Crystal; Functional; Ev(PbZrO3) - Ev(SrS) [eV]
film of lead zirconate (001) [Pbam] on strontium sulfide (100) [Fm-3m]; ML-r2SCAN+rVV10 with HSE06 band edges; -0.88